Machine-learning estimates for real and hypothetical materials (not simulated directly).

Calculations on a TaPt<sub>3</sub>/3C-SiC(001) Schottky junction with ML-DFT-r2SCAN yield an interface energy per unit area of 1.19 J/m2. Calculations on an ErGa<sub>2</sub>/ZnTe(001) Schottky junction with ML-DFT-r2SCAN yield an interface energy per unit area of 0.11 J/m2. Calculations on a VRh<sub>3</sub>/Ga<sub>2</sub>AsP(001) Schottky junction with ML-DFT-r2SCAN yield an interface energy per unit area of 0.30 J/m2. Calculations on a Re/Ge(111) Schottky junction with ML-DFT-r2SCAN yield an interface energy per unit area of 1.38 J/m2. With ML-DFT-r2SCAN, we obtain for PdCu3 on O-terminated diamond(001) an interface energy per unit area of -0.71 J/m2. Calculations on a Tl/InP(001) Schottky junction with ML-DFT-r2SCAN yield an interface energy per unit area of 0.64 J/m2. With ML-DFT-r2SCAN, we obtain for a TaC/AlN(000-1) Schottky junction an interface energy per unit area of 1.55 J/m2. Calculations on Ti2AlN on InAs(001) with ML-DFT-r2SCAN yield an interface energy per unit area of -0.53 J/m2. With ML-DFT-r2SCAN, we obtain for a PtSi/GaN(0001) Schottky junction an interface energy per unit area of 1.01 J/m2. With ML-DFT-r2SCAN, we obtain for a TaPt<sub>3</sub>/β-Ga<sub>2</sub>O<sub>3</sub>(001) Schottky junction an interface energy per unit area of 1.58 J/m2. Calculations on a TiZn<sub>2</sub>/In<sub>2</sub>AsP(001) Schottky junction with ML-DFT-r2SCAN yield an interface energy per unit area of 0.29 J/m2. With ML-DFT-r2SCAN, we obtain for a VIr/GaAs(001) Schottky junction an interface energy per unit area of 1.23 J/m2. Calculations on a Pt<sub>2</sub>Si/AlAs(110) Schottky junction with ML-DFT-r2SCAN yield an interface energy per unit area of 0.67 J/m2. Calculations on a V<sub>4</sub>As<sub>3</sub>/ZnS(001) Schottky junction with ML-DFT-r2SCAN yield an interface energy per unit area of 1.01 J/m2. With ML-DFT-r2SCAN, we obtain for a Sc<sub>5</sub>Si<sub>3</sub>/c-BN(110) Schottky junction an interface energy per unit area of 2.52 J/m2. With ML-DFT-r2SCAN, we obtain for an AuGa<sub>2</sub>/GaN(10-10) Schottky junction an interface energy per unit area of 1.20 J/m2. With ML-DFT-r2SCAN, we obtain for a Zr<sub>3</sub>Si<sub>2</sub>/CdSe(0001) Schottky junction an interface energy per unit area of -0.35 J/m2. With ML-DFT-r2SCAN, we obtain for a Eu/ZnO(0001) Schottky junction an interface energy per unit area of -5.21 J/m2. With ML-DFT-r2SCAN, we obtain for an Er<sub>3</sub>Si<sub>5</sub>/diamond(111) Schottky junction an interface energy per unit area of 2.74 J/m2. With ML-DFT-r2SCAN, we obtain for a La<sub>3</sub>S<sub>4</sub>/AlGaN<sub>2</sub>(0001) Schottky junction an interface energy per unit area of 1.31 J/m2. Calculations on a MgIr<sub>2</sub>/Ga<sub>2</sub>AsSb(001) Schottky junction with ML-DFT-r2SCAN yield an interface energy per unit area of 0.53 J/m2. Calculations on HfGe2 on GaSb(110) with ML-DFT-r2SCAN yield an interface energy per unit area of 0.78 J/m2. Calculations on ScPt on GaN(10-10) with ML-DFT-r2SCAN yield an interface energy per unit area of -0.13 J/m2. With ML-DFT-r2SCAN, we obtain for IrGe on 4H-SiC(000-1) an interface energy per unit area of 1.24 J/m2.